## amorphous Ti57B23Y20 oxide
ML-r²SCAN with HSE06's shift results
remark: a learned potential made the glass; this method failed a lab check
predicted E_Tauc: 4.21 eV

## a-Ge0.14As0.18S0.68
ML-r²SCAN with HSE06's shift results
remark: a learned potential made the glass; this method failed a lab check
predicted E_Tauc: 2.40 eV

## a-SiLiPOxNy (Si:Li:P = 50:35:15, O:N = 59:41)
ML-r²SCAN with HSE06's shift results
remark: a learned potential made the glass; this method failed a lab check
predicted E_Tauc: 5.55 eV

## amorphous Hf77Al13Lu10 oxynitride with 50% N
ML-r²SCAN with HSE06's shift results
remark: a learned potential made the glass; this method failed a lab check
predicted E_Tauc: 3.32 eV

## amorphous La43P35Ba22 oxynitride with 13% N
ML-r²SCAN with HSE06's shift results
remark: a learned potential made the glass; this method failed a lab check
predicted E_Tauc: 4.66 eV

## a-Nb0.36Mg0.36Hf0.28O1.82
ML-r²SCAN with HSE06's shift results
remark: a learned potential made the glass; this method failed a lab check
predicted E_Tauc: 4.46 eV

## amorphous Ti69Ta31 oxide
ML-r²SCAN with HSE06's shift results
remark: a learned potential made the glass; this method failed a lab check
predicted E_Tauc: 4.13 eV

## amorphous Si54Na38Zr8 oxynitride with 39% N
ML-r²SCAN with HSE06's shift results
remark: a learned potential made the glass; this method failed a lab check
predicted E_Tauc: 4.23 eV

## a-Ba0.4As0.36Se0.24
ML-r²SCAN with HSE06's shift results
remark: a learned potential made the glass; this method failed a lab check
predicted E_Tauc: 1.90 eV

## a-Ta0.8Mg0.2O2.2
ML-r²SCAN with HSE06's shift results
remark: a learned potential made the glass; this method failed a lab check
predicted E_Tauc: 4.74 eV

## a-Ag0.39Te0.47Se0.14
ML-r²SCAN with HSE06's shift results
remark: a learned potential made the glass; this method failed a lab check
predicted E_Tauc: 0.54 eV

## a-Sb0.53Te0.35S0.12
ML-r²SCAN with HSE06's shift results
remark: a learned potential made the glass; this method failed a lab check
predicted E_Tauc: 0.51 eV

## a-BiLaOxNy (Bi:La = 88:12, O:N = 54:46)
ML-r²SCAN with HSE06's shift results
remark: a learned potential made the glass; this method failed a lab check
predicted E_Tauc: 2.10 eV

## amorphous P86La14 oxynitride with 55% N
ML-r²SCAN with HSE06's shift results
remark: a learned potential made the glass; this method failed a lab check
predicted E_Tauc: 4.98 eV

## amorphous Si57Mg25B18 oxynitride with 58% N
ML-r²SCAN with HSE06's shift results
remark: a learned potential made the glass; this method failed a lab check
predicted E_Tauc: 4.94 eV

## a-AlBOxNy (Al:B = 68:32, O:N = 50:50)
ML-r²SCAN with HSE06's shift results
remark: a learned potential made the glass; this method failed a lab check
predicted E_Tauc: 4.75 eV

## amorphous As9Ge6Se68Te17
ML-r²SCAN with HSE06's shift results
remark: a learned potential made the glass; this method failed a lab check
predicted E_Tauc: 1.18 eV

## a-Y0.42Ga0.17Te0.08Se0.33
ML-r²SCAN with HSE06's shift results
remark: a learned potential made the glass; this method failed a lab check
predicted E_Tauc: 2.09 eV

## a-Si0.44Ge0.42Al0.14O1.93
ML-r²SCAN with HSE06's shift results
remark: a learned potential made the glass; this method failed a lab check
predicted E_Tauc: 5.39 eV

## amorphous Ti59Sr26Hf15 oxide
ML-r²SCAN with HSE06's shift results
remark: a learned potential made the glass; this method failed a lab check
predicted E_Tauc: 4.36 eV

## a-La0.62Ba0.38O1.31
ML-r²SCAN with HSE06's shift results
remark: a learned potential made the glass; this method failed a lab check
predicted E_Tauc: 4.33 eV

## a-Ge0.32Zr0.3Nb0.26Te0.12O2.13
ML-r²SCAN with HSE06's shift results
remark: a learned potential made the glass; this method failed a lab check
predicted E_Tauc: 4.33 eV

## amorphous Sb15Sn9Se76
ML-r²SCAN with HSE06's shift results
remark: a learned potential made the glass; this method failed a lab check
predicted E_Tauc: 1.21 eV

## a-Al0.09Te0.33Se0.58
ML-r²SCAN with HSE06's shift results
remark: a learned potential made the glass; this method failed a lab check
predicted E_Tauc: 0.88 eV